| compound | space group | system | method | remark | result |
|---|---|---|---|---|---|
| a-Ge–Sb–Se (22 at.% Ge, 28 at.% Sb and 50 at.% Se) | - | - | ML-r2SCAN with HSE06's shift | a learned potential made the glass; this method failed a lab check | predicted Tauc band gap 1.04 eV |
| cubic TiN(100) contact on orthorhombic Ag3PSe4(010) | - | - | ML-r2SCAN+rVV10 with HSE06 band edges | this method failed a lab check | barrier height ΦBn 0.28 eV |
| Ag2MoO4 | Pnnm | (110) surface | ML-r2SCAN meta-GGA | - | IP 6.15 eV |
| junction between In0.4375Ga0.5625As0.625P0.375 and In0.25Al0.6875Ga0.0625As, pseudomorphic on In0.5Al0.5As0.375P0.625(001) | - | - | ML-HSE06 with spin–orbit coupling | this method failed a lab check | conduction band offset (In0.25Al0.6875Ga0.0625As relative to In0.4375Ga0.5625As0.625P0.375) 0.53 eV |
| beryllium selenide (BeSe) | P3m1 | - | ML-HSE06 with spin–orbit coupling | - | electron effective mass m* 0.39 m₀ |
| CsNa2BO3 | Pmmn | Cs vacancy defect, defect formation energy minimized over growth conditions | ML-r2SCAN with HSE06 band edges | further charges may be stable | formation energy ΔEf with the Fermi level at the center of the bandgap -0.31 eV |
| Ca3Au4Al2 | C2/m | neutral Al vacancy defect, at the Al-rich extreme | ML-r2SCAN meta-GGA | - | defect formation energy 1.34 eV |
| NiTiMoO6 | Pc | - | ML-r2SCAN+U, with HSE06's ε∞ | - | ε(0) 40.4 |